A fitted model's guesses:

ML-r2SCAN+rVV10 predicts that H₄Ni₃Se₉Si₂ (space group #157) has a hole effective mass in the ab plane of 0.91 m_0.